A machine-learned model estimated all of the following values to approximate the stated functional; they are not calculations or measurements. Some random noise has been added.

In this work, the binding energy Eb for neutral pair from neutral constituents (positive if bound) for the P_Se–Sb_W complex in 2H-tungsten diselenide (P6_3/mmc) at the surrogate HSE06 hybrid DFT level is 0.3 eV.
Surrogate HSE06 hybrid DFT | interstitial Pd next to a N vacancy in sinoite (disilicon dinitride oxide) | complex binding energy for neutral defects (energy released on pairing) | 5.2 eV
The surrogate HSE06 hybrid DFT value of the E_bind (neutral defects, isolated defects minus complex) for In on Al's site next to interstitial Ti in α-Al2O3 (R-3c) is about 1.0 eV.
The surrogate HSE06 hybrid DFT functional places the binding energy (neutral pair from neutral constituents, positive = bound) for an Ag substitutional on Ga next to a Sc substitutional on Ga in wurtzite gallium mononitride (P6_3mc, #186) at about 0.32 eV.
The value we adopt for the surrogate HSE06 hybrid DFT complex binding energy for neutral defects (positive = bound) of the C-Al pair (C_O–Alᵢ) in hexagonal La₂O₃ is 5.30 eV.
When Be on Cd's site next to S on Te's site in zinc-blende CdTe (F-43m) is treated with surrogate HSE06 hybrid DFT, the association energy (positive = bound) for neutral pair from neutral constituents is 0.05 eV.
